Values estimated by a neural network for real and hypothetical materials (not calculations)

* MnN₂Ti in I4₁/amd, No. 141: ML-r2SCAN C33 387 GPa
* Ag₂Ba₇Sr₂ in Cm, No. 8: ML-r2SCAN C33 18 GPa
* Ce₃K₄O₉ in Cm, No. 8: ML-r2SCAN+U C33 102 GPa
* LiMnP3O9 in P-6c2: ML-r2SCAN+U C33 137 GPa